Pd<sub>2</sub>Ga/AlGaAs<sub>2</sub>(110) metal-semiconductor junction
functional: ML-r2SCAN with HSE06 band edges
remark: this method failed a lab check
E<sub>c</sub> − E<sub>F</sub> at the interface: 0.97 eV

Co<sub>6</sub>YGe<sub>6</sub> (P6/mmm, no. 191), neutral missing yttrium atom, Y-rich
functional: ML-r2SCAN
formation enthalpy: 2.30 eV

amorphous ZnO-doped ZrO<sub>2</sub> (16 mol% ZnO)
functional: ML-r2SCAN+rVV10
remark: a learned potential made the glass
elastic modulus (E): 135 GPa

Ca2ZrO4 (I4/mmm), interstitial Zr
functional: ML-r2SCAN with HSE06 band edges
remark: further charges may be stable
(0/-) charge transition level above the VBM: 4.48 eV